Neural-network predictions for known or invented materials (not first-principles results):

C₃H₈N₂P₂ in P2₁/c was studied in ML-r²SCAN+rVV10, where its hole mass equals 4.2 m_e.

Within ML-DFT (r2SCAN), RbAl(SeO₄)₂ in P-3m1 is found to have a hole mass of 3.4 m_e.

CeZrN₂Te in P2₁/m was studied in ML-DFT (r2SCAN), where its hole mass equals 0.67 m_e.

Within ML-r²SCAN+rVV10, C₆H₈O₆Pu in P-1 is found to have a hole mass of 13.0 m_e.